Predictions of a model fitted to DFT for materials that may not exist.

When the crystalline Hf<sub>3</sub>IrC<sub>4</sub>–amorphous ZrO<sub>2</sub> interface is calculated with ML-DFT (r2SCAN) (remark: a learned potential made the glass), the work of adhesion W<sub>ad</sub> for rigid separation is 2.28 J/m^2.
We ran ML-r²SCANh on BaGe<sub>2</sub>O<sub>6</sub> in Cmcm and found that its estimated band-gap energy is 3.41 eV.
When Sb in dilute solid solution in Mn in I-43m is calculated with ML-DFT (r2SCAN), the heat of solution with respect to the pure elemental solute is -0.29 eV.
We ran ML-DFT (r2SCAN) on an amorphous SiO<sub>2</sub>–HfO<sub>2</sub> dielectric stack incorporating a layer of V–Sr–O with cation fractions of 75% V and 25% Sr (remark: a learned potential made the glass; this method failed a lab check; the HfO2 is largely crystalline) and found that its V<sub>t</sub> shift is -0.470 V.
We ran ML-r²SCAN+rVV10 on amorphous Si64Ti36 oxynitride with 23% N (remark: a learned potential made the glass) and found that its elastic modulus (E) is 105 GPa.
When a neutral copper vacancy (V<sub>Cu</sub>) in Cu<sub>15</sub>RhB<sub>16</sub>S<sub>32</sub> in P2<sub>1</sub>/m (in the copper-rich limit) is calculated with ML-DFT (r2SCAN), the energy of formation is 0.20 eV.
We ran ML-r²SCAN+rVV10 with HSE06 band edges on a TiC(100) [Fm-3m]/YVO<sub>4</sub>(110) [I4<sub>1</sub>/amd] Schottky contact (remark: this method failed a lab check) and found that its Schottky barrier Φ<sub>n</sub> is 0.56 eV.
When lithium substituting for calcium (Li<sub>Ca</sub>) in Ca<sub>2</sub>Mg<sub>2</sub>GeSi in P4mm is calculated with ML-r²SCAN with HSE06 band edges (remark: further charges may be stable), the E(0/-) - E<sub>VBM</sub> is 0.00 eV.
When amorphous La47Si40Mg13 oxynitride with 22% N is calculated with ML-r²SCAN with HSE06's shift (remark: a learned potential made the glass; this method failed a lab check), the estimated Tauc gap is 4.34 eV.
We ran ML-DFT (r2SCAN) on Nb<sub>12</sub>WIn<sub>5</sub>B<sub>6</sub> in Cm and found that its ΔE<sub>f</sub> is -0.44 eV per atom.
We ran ML-r²SCAN+rVV10, quasi-harmonic to first order on ordered Y<sub>3</sub>Mg<sub>1.5</sub>Zn<sub>0.5</sub> in P2<sub>1</sub>/m and found that its direction-averaged linear expansion coefficient α<sub>L</sub>(300 K) computed with the r2SCAN functional is 11.9 ppm/K.
We ran ML-DFT (r2SCAN) on a neutral oxygen vacancy (V<sub>O</sub>) in Zr<sub>3</sub>SiO in Cmcm (in the oxygen-rich limit) and found that its energy of formation is 5.91 eV.